Output of a DFT surrogate for known or invented materials (not calculations):

formula  symmetry  system  theory  result
tetragonal NiCrBiO6  P42nm  -  ML-r2SCAN+U  d ln μ/d ln V of the magnetic moment μ 0.5
rhombohedral TbP (terbium phosphide)  R-3m  -  ML-r2SCAN+rVV10  E_coh 5.8 eV/atom
triclinic La12Sn5Se28  P1  -  ML-r2SCAN+rVV10  magnetic moment per atom 0.00 Bohr magnetons per atom
trigonal LiMnS2  P-3m1  -  ML-DFT (r2SCAN)  abs((N_↑ − N_↓)/(N_↑ + N_↓)) at E_F 86 %
Cs2CaTe2  Pm-3m  -  ML-r2SCAN+rVV10  magnetic moment per atom 0.00 Bohr magnetons per atom
rhombohedral Mg3FeCu15Ni  R-3  -  ML-DFT (r2SCAN)  interband contribution to ε_2 at 1.25 eV 27
orthorhombic Sr3Pt4In4  Immm  (011) face  ML-DFT (r2SCAN)  scalar surface stress ½ Tr f (positive if tensile) 0.9 N/m
tetragonal InGeO3  I-4c2  -  ML-r2SCAN shifted to the HSE06 gap  refractive-index anisotropy at 589 nm 0.04
orthorhombic GeOF2  Pca21  -  ML-r2SCAN+rVV10  hole mass parallel to the c-axis 9 m0
orthorhombic Cs2Zr2O5  Pnna  -  ML-r2SCAN shifted to the HSE06 gap  photon energy hν at the 10 per micron onset of direct absorption 6.1 eV
Sr2NiH6  Fm-3m  -  ML-DFT (r2SCAN)  interband contribution to ε_2 at 0.5 eV 3.3
triclinic ZnInAlTeSe3  P1  -  ML-r2SCAN+rVV10 and r2SCAN  conduction-band Fröhlich electron–phonon coupling constant 0.5
orthorhombic Mn(H2PO4)2  Pnma  -  ML-DFT (r2SCAN)  predicted rate of change of the minimum vertical gap with the natural logarithm of volume 1.7 eV
tetragonal Sr2Ir3ZnSi4  P-4m2  -  ML-DFT (r2SCAN)  −Re(ε)/Im(ε) at a wavelength of 633 nm 0.8
Pd2NiSi  Pmmm  -  ML-DFT (r2SCAN)  spin polarization P of the electric current 14 %
monoclinic ScInS2  C2/c  -  ML-DFT (r2SCAN)  effective mass of electrons along the crystallographic c axis 0.7 m0